# Surrogate-model predictions for known or invented materials (not calculations)

Calculations on Pt (111) in contact with BeO (10−10) with ML-r2SCAN+rVV10 with HSE06 band edges yield an electron barrier of 6.16 eV.
Calculations on Tl (0001) in contact with Cu2O (111) with ML-r2SCAN+rVV10 with HSE06 band edges yield an electron barrier of 0.84 eV.